# Surrogate-model predictions for materials that may not exist (not simulated directly)

ML-HSE06 run on F2KNbO2 in P21/m, no. 11 finished: predicted VBM–CBM gap = 4.48 eV
ML-HSE06 run on Br2MnO2Sn2 in C2/m, no. 12 finished: predicted VBM–CBM gap = 2.69 eV
ML-HSE06 run on Ba2O11Pr2Ti4 in Amm2, no. 38 (remark: 4f levels left out) finished: predicted VBM–CBM gap = 0.65 eV
ML-HSE06 run on I3KNa in P321, no. 150 finished: predicted VBM–CBM gap = 2.16 eV
ML-HSE06 run on BaGeLi2SSe3 in Cm, no. 8 finished: predicted VBM–CBM gap = 2.51 eV
ML-HSE06 run on Cr2H6NaS14Y3 in R-3m, no. 166 finished: predicted VBM–CBM gap = 1.63 eV
ML-HSE06 run on AgIn5Se8 in R-3m, no. 166 finished: predicted VBM–CBM gap = 0.09 eV
ML-HSE06 run on La6Mg2AlGaS14 in P63 finished: predicted VBM–CBM gap = 3.27 eV
ML-HSE06 run on Cu3GaZn2 in P2/c, no. 13 finished: predicted VBM–CBM gap = 0.00 eV
ML-HSE06 run on Br4Cl6GdLi2Na2Y in R3, no. 146 finished: predicted VBM–CBM gap = 5.50 eV
ML-HSE06 run on BrI5PaRb2 in I4mm, no. 107 finished: predicted VBM–CBM gap = 3.17 eV
ML-HSE06 run on KNdP4O12 in P21/c (remark: 4f levels left out) finished: predicted VBM–CBM gap = 7.60 eV
ML-HSE06 run on Cu3Na3P2 in R-3m, no. 166 finished: predicted VBM–CBM gap = 1.08 eV
ML-HSE06 run on La3O16P4V in Pm, no. 6 finished: predicted VBM–CBM gap = 3.38 eV
ML-HSE06 run on Nb9O48Sb3Sr16V4 in Cccm, no. 66 finished: predicted VBM–CBM gap = 0.69 eV
ML-HSE06 run on O3SZn4 in P63mc, no. 186 finished: predicted VBM–CBM gap = 2.42 eV
ML-GW (G0W0 from r²SCAN) run on SrSnSiS4 in P21/m finished: predicted VBM–CBM gap = 3.51 eV
ML-HSE06 run on HfO2Ra2S2 in I4/mmm, no. 139 finished: predicted VBM–CBM gap = 3.45 eV
ML-G0W0 with spin-orbit coupling run on Al2CdSb4Sn in I-4, no. 82 finished: predicted VBM–CBM gap = 0.78 eV
ML-HSE06 run on CoCu2Pd9 in P4/mmm, no. 123 finished: predicted VBM–CBM gap = 0.00 eV
ML-HSE06 run on Cd3IrO6 in P21/c, no. 14 finished: predicted VBM–CBM gap = 1.45 eV
ML-HSE06 run on Bi4Fe2O27Sb6 in Cmc21, no. 36 finished: predicted VBM–CBM gap = 0.63 eV
ML-HSE06 run on O12Sr3V5 in Ia-3d, no. 230 finished: predicted VBM–CBM gap = 1.62 eV
ML-HSE06 run on Cs2LaO6Pu in P-1, no. 2 finished: predicted VBM–CBM gap = 3.24 eV
ML-HSE06 run on F45GaO6Sr27 in P-3, no. 147 finished: predicted VBM–CBM gap = 5.49 eV
ML-HSE06 run on YPO3 in Pnma finished: predicted VBM–CBM gap = 4.16 eV
ML-HSE06 run on F6GaKNi in P3, no. 143 finished: predicted VBM–CBM gap = 6.43 eV
ML-HSE06 run on BiFeO6Ra in C2, no. 5 finished: predicted VBM–CBM gap = 2.24 eV
ML-HSE06 run on InKO2 in P63/mmc, no. 194 finished: predicted VBM–CBM gap = 3.70 eV
ML-HSE06 run on K2LiBO3 in C2 finished: predicted VBM–CBM gap = 5.39 eV
ML-HSE06 run on barium hexafluoroiridate(IV) in I-4m2, no. 119 finished: predicted VBM–CBM gap = 2.22 eV
ML-HSE06 run on CCl2LaY in P3m1, no. 156 finished: predicted VBM–CBM gap = 1.67 eV